Machine-learning estimates, not calculations

formula	system	functional	remark	+2/+1 ionization level above the VBM [eV]
baddeleyite-type HfO2	W at a Hf site next to a Co interstitial	surrogate HSE06	shallow levels aren't counted	3.21